ML estimates for real and hypothetical materials (not calculations)

When rhombohedral GeSb2Te4(0001) on a cubic SiGe(110) substrate is calculated with ML-r2SCAN+rVV10 with HSE06 band edges, the valence band lineup (GeSb2Te4 measured from SiGe) is 0.09 eV.
When orthorhombic FeSe2(101) on an orthorhombic Ca2SiO4(100) substrate is calculated with ML-r2SCAN+rVV10 with HSE06 band edges, the valence band lineup (FeSe2 measured from Ca2SiO4) is 1.14 eV.
When orthorhombic Na2PtO2(010) on a cubic PbTe(110) substrate, fit 2 is calculated with ML-r2SCAN+rVV10 with HSE06 band edges, the valence band lineup (Na2PtO2 measured from PbTe) is -0.56 eV.
We ran ML-r2SCAN+rVV10 with HSE06 band edges on P-4m2 Si3Ge(112) [diamond structure (110)] on F-43m GaSb(111)A and found that its valence band lineup (Si3Ge measured from GaSb) is -0.20 eV.